Surrogate-model predictions

2H-WSe2 [P63/mmc], F on Se's site next to interstitial Na; ML-estimated HSE06 hybrid DFT (remark: shallow levels aren't counted); double donor level (+2/+1) below E_c 1.03 eV
hexagonal La2O3, C dopant on an O site next to a Mg dopant on a La site; ML-predicted HSE06 hybrid DFT (remark: shallow levels aren't counted); transition level (+1/-1) below E_c 1.91 eV